Estimated by a model fitted to DFT

We ran estimated r2SCAN+rVV10 on Ba(110) on NbO(110) (remark: this method has passed no lab check, and failed one on pairs that react) and found that its interface separation energy is 1.8 J/m2.
We ran estimated r2SCAN+rVV10 on the ScS(100)/Fe<sub>2</sub>O<sub>3</sub>(0001) interface (remark: this method failed a lab check: work of separation) and found that its work of separation per unit area is 1.9 J/m2.
When I4/m Hf5Te4(110) on Im-3m Ta(110) is calculated with estimated r2SCAN+rVV10, the work of separation per unit area is 2.4 J/m2.
We ran estimated r2SCAN+rVV10 on the LiBr(110)/InSb(100) interface and found that its work of separation per unit area is 0.3 J/m2.
When Ba(110) on rutile-structured SiO<sub>2</sub>(110) is calculated with estimated r2SCAN+rVV10 (remark: this method failed a lab check: a work of adhesion's change between two substrates), the interface separation energy is 1.2 J/m2.
We ran estimated r2SCAN+rVV10 on the Lu(0001)/Pd<sub>3</sub>P<sub>2</sub>S<sub>8</sub>(0001) interface (remark: this method failed a lab check: work of separation) and found that its work of separation per unit area is 3.3 J/m2.
When the HfSi(001)/Pb(100) interface is calculated with estimated r2SCAN+rVV10, the work of separation per unit area is 1.5 J/m2.
When the Ti<sub>5</sub>Te<sub>4</sub>(100)/β-Co(100) interface is calculated with estimated r2SCAN+rVV10, the work of separation per unit area is 2 J/m2.
When the Zn<sub>2</sub>SnO<sub>4</sub>(100) [spinel (110)]/BaBiO<sub>3</sub>(10-1) interface is calculated with estimated r2SCAN+rVV10, the work of separation per unit area is 2 J/m2.
We ran estimated r2SCAN+rVV10 on the SiTe<sub>2</sub>(10-10)/HfTe<sub>5</sub>(010) interface and found that its work of separation per unit area is 0.2 J/m2.
When the Ni<sub>3</sub>Si(111)/Zr<sub>5</sub>Al<sub>3</sub>C(0001) interface is calculated with estimated r2SCAN+rVV10, the work of separation per unit area is 3.9 J/m2.
We ran estimated r2SCAN+rVV10 on the V<sub>3</sub>Si(110)/PrMg(111) interface and found that its work of separation per unit area is 3 J/m2.
We ran estimated r2SCAN+rVV10 on Cmcm HfSi2(021) on C2/m TaAs2(20-1) and found that its work of separation per unit area is 1.8 J/m2.
We ran estimated r2SCAN+rVV10 on the Tl(0001)/TiCoSb(110) interface (remark: this method failed a lab check: work of separation) and found that its work of separation per unit area is 1.4 J/m2.
When C2/c ZnSiO3(110) on P21/m TiS3(001) is calculated with estimated r2SCAN+rVV10, the work of separation per unit area is 0.3 J/m2.
When the Bi<sub>2</sub>GeTe<sub>4</sub>(0001)/CdP<sub>2</sub>(100) interface is calculated with estimated r2SCAN+rVV10, the work of separation per unit area is 0.4 J/m2.
We ran estimated r2SCAN+rVV10 on Na(110) on Ti-terminated Ti<sub>2</sub>GaC(0001) (remark: this method has passed no lab check, and failed one on pairs that react) and found that its interface separation energy is 1.4 J/m2.
We ran estimated r2SCAN+rVV10 on the LaRu<sub>2</sub>(111)/Zr<sub>3</sub>O(0001) interface and found that its work of separation per unit area is 2.8 J/m2.
When Fm-3m BaSe(100) on I-4 ZnGa2S4(100) is calculated with estimated r2SCAN+rVV10, the work of separation per unit area is 0.2 J/m2.
We ran estimated r2SCAN+rVV10 on the Ag<sub>3</sub>Sn(021)/CuSbS<sub>2</sub>(001) interface (remark: this method failed a lab check: work of separation) and found that its work of separation per unit area is 0.7 J/m2.
We ran estimated r2SCAN+rVV10 on R-3m Sr2NBr(0001) on I4/mcm TlInSe2(100) and found that its work of separation per unit area is 0.6 J/m2.
We ran estimated r2SCAN+rVV10 on the FePt(100)/ZnSe<sub>2</sub>(110) interface (remark: this method failed a lab check: work of separation) and found that its work of separation per unit area is 1.9 J/m2.
We ran estimated r2SCAN+rVV10 on the Li<sub>2</sub>PdO<sub>2</sub>(011)/RuSb<sub>2</sub>(010) interface and found that its work of separation per unit area is 0.5 J/m2.
We ran estimated r2SCAN+rVV10 on Al(001) on rutile-structured GeO<sub>2</sub>(101) (remark: this method failed a lab check: a work of adhesion's change between two substrates) and found that its interface separation energy is 2.7 J/m2.